Surrogate-model predictions

{"formula": "Pm-3m CsAu(110) on Pnma GeSe(100)", "xc": "estimated r2SCAN+rVV10", "work of separation [J/m^2]": 0.46}